WMnAs₂ (P4mm) was studied in ML-r2SCAN meta-GGA, where its interband ε2 at 0.75 eV equals 28.7. Within ML-r2SCAN+D4, RbLiIn4Sb2Te4 (I-4m2) is found to have a V/N of 35.1 Å^3/atom. Sr4CaTe5 (Pma2) was studied in ML-r2SCAN+rVV10, where its hole density-of-states effective mass equals 0.90 m0. Rb₈TiMo₆O₂₄ (C2/m) was studied in ML-r2SCAN meta-GGA, where its minimum lattice thermal conductivity κ_min equals 0.529 W/(m K). Within ML-r2SCAN meta-GGA, Tm₂Sc₂Si₃SnAu₈ (Pmma) is found to have an energy width ΔE of the hyperbolic window of 0.000 eV. Within ML-r2SCAN meta-GGA, CuPuO3 (C2/m) is found to have an electronic zero-frequency reflectivity R(0) of 0.204. Y₄RhSe₃ (I4/mmm) was studied in ML-r2SCAN+rVV10, where its V/N equals 24.0 Å^3/atom. RhGeSe (P2₁) was studied in ML-r2SCAN shifted to the HSE06 gap, where its birefringence Δn at 589 nm equals 0.57.